Estimates for ideal, clean interfaces

1. Mo2C (101) on top of CuGaTe2 (103): ML-predicted r2SCAN+rVV10 (remark: this method failed a lab check: work of separation) work of separation 2.6 J/m2